Surrogate-model predictions

Calculations on the strontium-aluminum pair (Sr(Hf)–Al(Hf)) in monoclinic HfO₂ in P2₁/c with ML-HSE06 (remark: shallow levels aren't counted) yield a (0/-) thermodynamic transition level above the valence band edge of 0.8 eV.